# A fitted model's guesses for possibly hypothetical materials (not simulated directly)

MgS2 (P-421m), interstitial Li by an ML model of the study of a defect (r2SCAN+rVV10, against HSE06's band edges) (remark: further charges may be stable) => defect formation energy at mid-gap under the most favorable growth conditions 1.1 eV